According to ML-DFT (r2SCAN), Mn₂BO₆ (1 1 0) in P4₂/mnm has a surface formation energy of 0.81 J/m^2.